These calculated values have been blurred a little, so none is exact.

The interfacial segregation energy relative to bulk GaP that approximate r²SCAN assigns to Na in an interfacial interstitial site of the GaP/Si(001) heterostructure (1.69×10¹⁴ cm⁻²) is -0.2 eV.
In this work, the segregation energy at the most favorable site for the B impurity in Ru at T = 750 K at the approximate r²SCAN level is about -1.87 eV.
Approximate r²SCAN | Be in place of Ge or Si at the interface of Si0.5Ge0.5 on Ge(001) (1.55×10¹⁴ per cm²) (remark: the alloy is an ordered stand-in) | substitutional impurity energy in the second atomic plane of germanium, referenced to the principal interface site | about 0.01 eV
[approximate HSE] The pair binding energy (positive = bound) for Fermi energy at the conduction band edge for the P-P pair (P(Si)–P(Si)) in zircon-type HfSiO4 (remark: some electrons of P_Si–P_Si(-6) may be the host's own; P_Si–P_Si(-6) may not be converged; the host may rearrange around P_Si–P_Si(-6); some electrons of P_Si(-5) may be the host's own; P_Si(-5) may not be converged) is about -2.3 eV.
If approximate HSE is used for the Ag-Ga pair (Ag(Cd)–Ga(Cd)) in CdTe, the resulting pair binding energy (positive = bound) for neutral defects is about 1.9 eV.
In the approximate r²SCAN description of F in an interfacial interstitial site of the Si0.5Ge0.5/Ge(001) heterostructure (1.55×10¹⁴ cm⁻²) (remark: the alloy is an ordered stand-in), the solute segregation energy ΔE_seg referenced to a bulk-like site in Ge is about -0.3 eV.
Modelling N on P's site next to N on P's site in zinc-blende InP (F-43m) with approximate r²SCAN, one finds that the ΔE relative to the closest pair (lowest found, q = 0, d = 5.91 Å) is 0.0 eV.
Going by approximate HSE, the Ec − ε(+1/-1) for the Ca-Cl pair (Ca(Zr)–Cl(O)) in monoclinic ZrO2 (remark: the host may rearrange around Ca_Zr–Cl_O(+1)) should be about 4.2 eV.
Within approximate r²SCAN, the metastable ε(+1/0) − Ev for the N-vacancy pair (N(O)–Vac(O)) in argutite (GeO2) comes to about 2.6 eV.
Approximate r²SCAN predicts the solute segregation energy ΔE_seg referenced to a bulk-like site in Si for O in an interfacial interstitial site of the Si0.5Ge0.5/Si(001) heterostructure (0.84×10¹⁴ cm⁻²) (remark: the alloy is an ordered stand-in) to be -0.10 eV.
Approximate r²SCAN | Cu as an interstitial at the interface of Si0.75Ge0.25 on Si(001) (0.84×10¹⁴ per cm²) (remark: the alloy is an ordered stand-in) | solute segregation energy ΔE_seg referenced to a bulk-like site in Si | about 0.02 eV
Applied to the C-Y pair (C(O)–Y(Zr)) in ordered Hf0.5Zr0.5O2 (Pc, ordered alloy), approximate r²SCAN gives the ε(+2/+1) − Ev as about 2.18 eV.
With exchange and correlation described by approximate HSE, the ε(+2/+1) − Ev for the Y-Y pair (Y(Al)–Y(Al)) in α-Al2O3 (R-3c) is 0.02 eV.
